Properties predicted by machine learning (not simulated directly):

ML-r2SCAN+rVV10 with HSE06 band edges run on CuAu(101) on top of LiTaO3(10−10) finished: Φ_Bn = 1.71 eV